# Properties predicted by machine learning

Ga7Rh3 (Im-3m) by ML-r2SCAN meta-GGA → estimated bandgap energy 0.00 eV
MgNiO2 (P4/nmm) by ML-r2SCAN+U → bulk elastic modulus 188 GPa
CaTiO3(100) covered by CuPd(110) by ML-r2SCAN+rVV10 with HSE06 band edges → n-type Schottky barrier height 0.45 eV
La0.5Y0.5Al0.5In0.5O3/Na0.5K0.5TaO3 heterojunction on a (001) BiAl0.75Sc0.25O3 substrate by an ML model of a dielectric-dependent hybrid+SOC (remark: this method failed a lab check) → valence band lineup (first layer measured from the second layer) 0.06 eV
Ga4SnO7 (0001) (P6_3mc), from the bulk band edges by ML-HSE06 hybrid DFT → ionization energy 6.49 eV
MnBiSbS6 (001) (Pbcn), from the bulk band edges by ML-HSE06 hybrid DFT → ionization energy 6.20 eV
crystalline Ir3Ru/a-HfO2 stack, with 7 interfacial O atoms per nm² by ML-r2SCAN meta-GGA (remark: a learned potential made the glass; this method failed a lab check) → effective metal work function 6.01 eV
Ba6Te5S (C2/m), (001) surface, from the bulk band edges by ML-r2SCAN+rVV10 → ionization energy 4.41 eV
Ia-3 Gd2O3(110)/P-42_1m AgYTe2(100) interface by ML-r2SCAN+rVV10 with HSE06 band edges (remark: 4f levels left out) → valence band lineup (film measured from the substrate) -2.36 eV
SrCaSiO4 (strontium calcium orthosilicate) (P2_1/m) by ML-HSE06 hybrid DFT → estimated bandgap energy 6.23 eV
BiIn24Y7N32 (P1) by ML-HSEsol → estimated bandgap energy 1.02 eV
Si3P2 (Pnma) by ML-r2SCAN meta-GGA → shear modulus G 43.0 GPa